Surrogate-model predictions

According to surrogate r2SCAN+rVV10, Sr2SnS4 (010) (Ama2) on an AlInAs2 (100) (P-4m2) [zincblende (110)] substrate has a work of separation of 0.8 J/m².
At the surrogate r2SCAN+rVV10 level, LaPd3 (100) (Pm-3m) on a NbRu (110) (P4/mmm) substrate shows a work of separation of 4.3 J/m².
According to surrogate r2SCAN+rVV10, K2PtCl6 (111) (Fm-3m) on a ZnWO4 (110) (P2/c) substrate has a work of separation of 0.5 J/m².
At the surrogate r2SCAN+rVV10 level, Ba3SnO (100) (Pm-3m) on a CaSnO3 (010) (Pnma) substrate (remark: this method failed a lab check: work of separation) shows a work of separation of 2.6 J/m².